Predictions of a model fitted to DFT for real and hypothetical materials (not simulated directly)

## amorphous Sc₁₁S₈₉
ML-r2SCAN+rVV10 results
remark: a learned potential made the glass
average atomic coordination: 2.7

## amorphous B₄₁C₂₉N₃₀ (2.855 g/cc)
ML-r2SCAN+rVV10 results
remark: a learned potential made the glass; the potential biases the coordination
average atomic coordination: 3.5

## amorphous Mo₆₈Y₁₆Ti₁₆
ML-r2SCAN results
remark: a learned potential made the glass
average atomic coordination: 12.7

## amorphous As23Ag21S38Se18
ML-r2SCAN+rVV10 results
remark: a learned potential made the glass
average atomic coordination: 3.3

## amorphous Al₁₇Te₇₃Se₁₀
ML-r2SCAN+rVV10 results
remark: a learned potential made the glass
average atomic coordination: 2.7

## amorphous Ge₃₄C₅₅H₁₁ (at.%, 2.221 g/cc)
ML-r2SCAN+rVV10 results
remark: a learned potential made the glass; the potential biases the coordination
average atomic coordination: 3.6

## amorphous Co₇₈Ti₁₂Ta₇B₃
ML-r2SCAN results
remark: a learned potential made the glass
average atomic coordination: 12.5

## amorphous Ca₁₆Ni₁₄P₇₀
ML-r2SCAN results
remark: a learned potential made the glass
average atomic coordination: 6.0

## amorphous Si41Ge19Te40
ML-r2SCAN+rVV10 results
remark: a learned potential made the glass
average atomic coordination: 3.2

## amorphous Zr65P17Si18
ML-r2SCAN results
remark: a learned potential made the glass
average atomic coordination: 11.6

## amorphous In₉Sb₇S₈₄
ML-r2SCAN+rVV10 results
remark: a learned potential made the glass
average atomic coordination: 2.4

## amorphous Bi₄₉As₂₀Te₁₂Se₁₉
ML-r2SCAN+rVV10 results
remark: a learned potential made the glass
average atomic coordination: 3.6

## amorphous In₅₃Ge₃₉As₈
ML-r2SCAN+rVV10 results
remark: a learned potential made the glass
average atomic coordination: 5.2

## amorphous Si₃₇C₅₁H₁₂ (at.%, 2.539 g/cc)
ML-r2SCAN+rVV10 results
remark: a learned potential made the glass; the potential biases the coordination
average atomic coordination: 3.9

## amorphous W₅₉Al₁₈N₂₃
ML-r2SCAN results
remark: a learned potential made the glass
average atomic coordination: 10.3

## amorphous Ga₉Ge₅₃Te₁₉Se₁₉
ML-r2SCAN+rVV10 results
remark: a learned potential made the glass
average atomic coordination: 3.3

## amorphous Ge₇Se₂₃S₇₀
ML-r2SCAN+rVV10 results
remark: a learned potential made the glass
average atomic coordination: 2.1

## amorphous Fe₅₂Sb₄₈ (2.662 g/cc)
ML-r2SCAN+rVV10 results
remark: a learned potential made the glass; the potential biases the coordination
average atomic coordination: 6.5

## amorphous Ag₆Ge₈Te₅₄S₃₂
ML-r2SCAN+rVV10 results
remark: a learned potential made the glass
average atomic coordination: 2.6

## amorphous Ge₃₆Si₂₀Se₄₄
ML-r2SCAN+rVV10 results
remark: a learned potential made the glass
average atomic coordination: 3.1

## amorphous Co₅₅Fe₁₉B₂₆
ML-r2SCAN results
remark: a learned potential made the glass
average atomic coordination: 12.1

## amorphous Zn₇₉Si₁₁N₁₀ (1.985 g/cc)
ML-r2SCAN+rVV10 results
remark: a learned potential made the glass; the potential biases the coordination
average atomic coordination: 5.5

## amorphous Al93O7 at 2.329 g/cm³
ML-r2SCAN+rVV10 results
remark: a learned potential made the glass; the potential biases the coordination
average atomic coordination: 5.6

## amorphous Sn₅₃Ga₄₃Li₄
ML-r2SCAN+rVV10 results
remark: a learned potential made the glass
average atomic coordination: 5.5

## amorphous Si7Sb8Te85
ML-r2SCAN+rVV10 results
remark: a learned potential made the glass
average atomic coordination: 2.4

## amorphous Zr₃₆Cu₂₆Ni₂₅Ta₁₃
ML-r2SCAN results
remark: a learned potential made the glass
average atomic coordination: 12.1

## amorphous Sb₃₅Te₆₅
ML-r2SCAN+rVV10 results
remark: a learned potential made the glass
average atomic coordination: 2.6

## amorphous Fe75Nb13Si12
ML-r2SCAN results
remark: a learned potential made the glass
average atomic coordination: 12.6

## amorphous Ag₂As₅₀Se₄₈
ML-r2SCAN+rVV10 results
remark: a learned potential made the glass
average atomic coordination: 2.6

## amorphous Ge₆₇C₂₈O₅ (2.501 g/cc)
ML-r2SCAN+rVV10 results
remark: a learned potential made the glass; the potential biases the coordination
average atomic coordination: 3.7

## amorphous In27As18Te55
ML-r2SCAN+rVV10 results
remark: a learned potential made the glass
average atomic coordination: 3.1

## amorphous C₁₆N₄₇Se₃₇ (2.972 g/cc)
ML-r2SCAN+rVV10 results
remark: a learned potential made the glass; the potential biases the coordination
average atomic coordination: 3.3